Machine-learning estimates for possibly hypothetical materials (not first-principles results):

With ML-r²SCAN with hybrid band edges, we obtain for the interface between a-Al0.7Zr0.3N1.1 and 4H-SiC (remark: a learned potential made the glass; this method failed a lab check) a CBO (Al0.7Zr0.3N1.1 relative to 4H-SiC) of -0.12 eV.

With ML-r²SCAN+rVV10, we obtain for the (010) surface of Li2CdGeS4 (space group Pmn21) an ionization energy of 6.24 eV.

With ML-r²SCAN+rVV10 on a learned potential's paths, we obtain for migration of the Hg vacancy in Zn5Cd2Hg3Te10 (space group Pca2_1, No. 29) (ion charge: 2, path: the easiest) a migration energy of 1.11 eV.

With ML-HSE06 + SOC, we obtain for the Ga0.75In0.25P/Ge0.5625Si0.4375 heterojunction (substrate: GaAs(001)) (remark: this method failed a lab check) a VBO (In0.25Ga0.75P relative to Si0.4375Ge0.5625) of -0.59 eV.